Approximate values from a learned model for known or invented materials (not simulated directly):

* Y2OSe2 (P4/nmm, tetragonal), migration of the yttrium interstitial, ion charge: 3, path: the easiest: ML-r2SCAN+rVV10 on a learned potential's paths migration barrier 1.6 eV
* SrAl5V2CuAg4Pd11 (R3m), Sr migration by the vacancy mechanism, path: the easiest: ML-r2SCAN on a learned potential's paths migration barrier 1.7 eV
* Co (P63/mmc), Co migration by the vacancy mechanism, path: the easiest: ML-r2SCAN on a learned potential's paths migration barrier 0.8 eV
* barium zinc divanadate (BaZnV2O7) (P2_1/c, monoclinic), migration of the barium interstitial, ion charge: 2, path: the easiest: ML-r2SCAN on a learned potential's paths migration barrier 0.9 eV